amorphous Mg0.58Zr0.42O0.437N0.655; ML-r2SCAN with HSE06's shift (remark: a learned potential made the glass; this method failed a lab check); estimated optical band gap (Tauc): 3.07 eV
orthorhombic YbAl3CoPO5(211) (space group Ima2); ML-r2SCAN+U; surface energy σ: 1.31 J/m²
orthorhombic Sr3Y2P4 (space group Pnnm); ML-r2SCANh (remark: without LO-TO splitting); ω_max(Γ): 322 cm-1
tetragonal SrCu2Pt2(110) (space group P4/nmm); ML-r2SCAN+rVV10; electron work function: 3.77 eV
film of Li (110) on Nb3Pt (100); ML-r2SCAN+rVV10 (remark: this method failed a lab check); work of separation per unit area: 2.28 J/m²
rhombohedral Li4SrP2(10-11) (space group R-3m), from the bulk band edges; ML-HSE06 hybrid DFT; valence band maximum below the vacuum level: 3.18 eV
Ni2Si in contact with BAs (110); ML-r2SCAN meta-GGA; energy per unit interface area: 1.70 J/m²
cubic Mn3PbSe4(310) (space group Pm-3m); ML-r2SCAN+rVV10; surface energy σ: 0.49 J/m²
amorphous SiO2–HfO2 dielectric stack incorporating a layer of C–Ra–O with cation fractions of 75% C and 25% Ra; ML-r2SCAN meta-GGA (remark: a learned potential made the glass; this method failed a lab check; the HfO2 is largely crystalline); ΔVt: -1.007 V
Pd2B (010) on a MgSb2O6 (001) substrate; ML-r2SCAN+rVV10 with HSE06 band edges (remark: this method failed a lab check); n-SBH: 0.84 eV
BaO-terminated cubic perovskite-type BaSnO3 (001) with an Os (0001) overlayer; ML-r2SCAN+rVV10 (remark: this method failed a lab check); interface separation energy: 0.75 J/m²
monoclinic CoIn2P3 (space group Cc), neutral vacancy on the indium sublattice, In-rich; ML-r2SCAN meta-GGA; E_form: 3.22 eV
film of Nb6C5 (11-1) on Y2Ti2O7 (100); ML-r2SCAN+rVV10 (remark: this method failed a lab check); work of separation per unit area: 1.83 J/m²
hexagonal Hf4Ge3 (space group P6/mmm); ML-PBEsol+SOC; ρ(300 K): 33.5 μΩ-cm
MnTe2O5 (space group Pbcn), at 300 K; ML-r2SCAN+U; lattice thermal conductivity without isotope scattering: 1.79 W/(m·K)
X1 oxyorthosilicate-type La2SiO5 (100) with a TiAl (101) overlayer; ML-r2SCAN+rVV10 with HSE06 band edges; n-SBH: 1.84 eV
Cu2MgTe2 (space group P-3m1); ML-r2SCAN meta-GGA; effective mass (holes): 0.46 m_e
a-GeO2/GaN interface; ML-r2SCAN with hybrid band edges (remark: a learned potential made the glass; this method failed a lab check); electron injection barrier: 0.94 eV
RbTmS2 (10-11)/BaTiF6 (10-10) junction; ML-r2SCAN+rVV10 with HSE06 band edges (remark: 4f levels left out); ΔEv (RbTmS2 relative to BaTiF6): 5.19 eV
Hf2Si in contact with InAlAs2 (001); ML-r2SCAN with HSE06 band edges (remark: this method failed a lab check); n-SBH: 0.53 eV
amorphous (SnO2)0.86(Ga2O3)0.075(GeO2)0.065; ML-r2SCAN+rVV10 (remark: a learned potential made the glass); energy of formation: -1.76 eV/atom
amorphous As32Te22Se46; ML-r2SCAN+rVV10 (remark: a learned potential made the glass); elastic modulus: 15.9 GPa
monoclinic CdZnBiAs(11-1) (space group P21/c); ML-r2SCAN meta-GGA; surface energy σ: 0.38 J/m²
LiCa2Y2AgTe6 (space group P-1); ML-r2SCAN meta-GGA; effective mass (holes): 0.51 m_e
rhombohedral Ra4BaO5 (space group R-3m); ML-r2SCAN+rVV10; effective mass (holes): 1.32 m_e
orthorhombic Li3Ni5ZnAs6 (space group Imm2); ML-r2SCAN+rVV10; heat of formation: -0.41 eV/atom
Mg4Pt7Si6 (space group Im-3m), (111) surface; ML-RPBE; RPBE adsorption energy of H: -0.32 eV
orthorhombic CeAsSe (space group Pnma); ML-r2SCAN meta-GGA; heat of formation: -1.73 eV/atom
trigonal Al2Sn2Se5(0001) (space group P-3m1); ML-r2SCAN+rVV10; valence band maximum below the vacuum level: 4.76 eV
hexagonal LaCo3Ni2(20-21) (space group P6/mmm); ML-r2SCAN meta-GGA; electron work function: 3.53 eV
tetragonal Ba4In2Se2O5 (space group P4/mbm); ML-r2SCAN+rVV10; bulk modulus K: 70 GPa
amorphous Si97Sc3 oxynitride with 32% N; ML-r2SCAN meta-GGA (remark: a learned potential made the glass); estimated Eg (with band tails): 3.37 eV